Compound & Space group & Method & Magnetic polarization J [T] \\
\hline
V5Re6RuO16 & P321 & ML-r²SCAN+U & 0.006 \\
Nb2Fe5SnB2 & P4/mbm & ML-r2SCAN & 0.002 \\
La14IrO24 & I-4 & ML-r2SCAN & 0.028 \\
Bi3CuO6 & P21 & ML-r²SCAN+U & 0.001 \\
CrZr3S8 & R-3m & ML-r²SCAN+rVV10 & 0.095 \\
C6H18Mn2O16 & P-1 & ML-r²SCAN+U & 0.175 \\
K4Mg2CrRuO6F6 & I4/mmm & ML-r²SCAN+rVV10 & 0.005 \\
CuAl2Se3S & P1 & ML-r2SCAN & 0.037 \\